Machine-learning estimates, not calculations

## hexagonal LaGa2(10-12)/cubic Ra(110) stack
ML-r2SCAN+rVV10 results
ideal work of separation: 1.42 J/m^2

## Cmcm ZrSi2(001) on Fd-3m Ge(100)
ML-r2SCAN+rVV10 results
remark: this method failed a lab check: work of separation
ideal work of separation: 1.61 J/m^2

## P21212 Pd7Se4(010) on R-3c LaCuO3(01-12)
ML-r2SCAN+rVV10 results
ideal work of separation: 1.89 J/m^2

## monoclinic MnPS3(001)/orthorhombic Cu2ZnSiS4(010) stack
ML-r2SCAN+rVV10 results
ideal work of separation: 0.26 J/m^2

## film of Pt(001) on ScN(001) (rock salt type)
ML-r2SCAN+rVV10 results
remark: this method failed its lab check
ideal work of separation: 2.2 J/m^2

## rhombohedral LiRhO2(10-14)/rhombohedral KSmS2(10-14) stack
ML-r2SCAN+rVV10 results
ideal work of separation: 1.05 J/m^2

## hexagonal TaSi2(10-10)/cubic InP(110) stack
ML-r2SCAN+rVV10 results
remark: this method failed a lab check: work of separation
ideal work of separation: 1.86 J/m^2

## film of Pb(111) on C(0001) (graphite structure)
ML-r2SCAN+rVV10 results
remark: this method failed its lab check
ideal work of separation: 0.36 J/m^2

## trigonal PtSe2(0001)/hexagonal MoTe2(0001) stack
ML-r2SCAN+rVV10 results
remark: this method failed a lab check: work of separation
ideal work of separation: 0.38 J/m^2

## tetragonal V5Si3(101)/cubic NiMnSb(110) stack
ML-r2SCAN+rVV10 results
ideal work of separation: 3.14 J/m^2

## monoclinic Nb6C5(11-1)/tetragonal TaBO4(110) stack
ML-r2SCAN+rVV10 results
remark: this method failed a lab check: work of separation
ideal work of separation: 1.75 J/m^2

## cubic NbC(100)/rhombohedral NaRhO2(10-14) stack
ML-r2SCAN+rVV10 results
remark: this method failed a lab check: work of separation
ideal work of separation: 2.61 J/m^2

## CuPd(110) on KCl(110) (rock salt structure)
ML-r2SCAN+rVV10 results
remark: this method failed a lab check: a work of adhesion's change between two substrates
ideal work of separation: 0.63 J/m^2

## cubic NaF(100)/tetragonal HgCdTe2(001) [zincblende (100)] stack
ML-r2SCAN+rVV10 results
ideal work of separation: 0.25 J/m^2

## film of Al(001) on BaWO4(101) (scheelite type)
ML-r2SCAN+rVV10 results
remark: this method failed a lab check: a work of adhesion's change between two substrates
ideal work of separation: 0.57 J/m^2

## hexagonal SrPd5(10-10)/tetragonal SrMoO4(001) stack
ML-r2SCAN+rVV10 results
remark: this method failed a lab check: work of separation
ideal work of separation: 0.88 J/m^2

## P-3m1 Ge2As2Te5(0001) on F-43m CdS(111)A
ML-r2SCAN+rVV10 results
ideal work of separation: 0.33 J/m^2

## C2/c Nb2O5(100) on Fm-3m NaH(100)
ML-r2SCAN+rVV10 results
ideal work of separation: 0.63 J/m^2

## orthorhombic YGe3(001)/trigonal La2O3(0001) stack
ML-r2SCAN+rVV10 results
remark: this method failed a lab check: work of separation
ideal work of separation: 1.09 J/m^2

## cubic CuAu3(110)/orthorhombic Ta5B6(010) stack
ML-r2SCAN+rVV10 results
ideal work of separation: 3.42 J/m^2

## cubic ZrW2(100)/cubic VN(100) stack
ML-r2SCAN+rVV10 results
ideal work of separation: 3.3 J/m^2

## cubic Mo(110)/tetragonal AlInP2(100) [zincblende (110)] stack
ML-r2SCAN+rVV10 results
remark: this method failed a lab check: work of separation
ideal work of separation: 2.89 J/m^2

## Pnma Sr3GeO(100) on Fm-3m Rb2PtCl6(110)
ML-r2SCAN+rVV10 results
ideal work of separation: 1.57 J/m^2

## monoclinic Sr2B2O5(001)/hexagonal AlN(11-20) stack
ML-r2SCAN+rVV10 results
ideal work of separation: 1.41 J/m^2

## cubic TiTc(110)/tetragonal CdSnAs2(110) stack
ML-r2SCAN+rVV10 results
remark: this method failed a lab check: work of separation
ideal work of separation: 2.77 J/m^2

## cubic LiH(100)/cubic Rb2S(111) stack
ML-r2SCAN+rVV10 results
ideal work of separation: 0.22 J/m^2

## monoclinic Ni3Sn4(20-1)/tetragonal YPO4(100) stack
ML-r2SCAN+rVV10 results
remark: this method failed a lab check: work of separation
ideal work of separation: 0.5 J/m^2

## Fddd TiSi2(001) on R-3m RbHoSe2(0001)
ML-r2SCAN+rVV10 results
remark: this method failed a lab check: work of separation
ideal work of separation: 0.28 J/m^2

## hexagonal MgB2(0001)/cubic Li(100) stack
ML-r2SCAN+rVV10 results
ideal work of separation: 3.86 J/m^2

## trigonal PtTe2(0001)/tetragonal SnF4(001) stack
ML-r2SCAN+rVV10 results
remark: this method failed a lab check: work of separation
ideal work of separation: 0.24 J/m^2

## hexagonal Re(10-10)/tetragonal AcOCl(001) stack
ML-r2SCAN+rVV10 results
remark: this method failed a lab check: work of separation
ideal work of separation: 0.86 J/m^2

## Pm-3m PbTiO3(100) on I-42m Cu2CdSiTe4(001)
ML-r2SCAN+rVV10 results
ideal work of separation: 0.63 J/m^2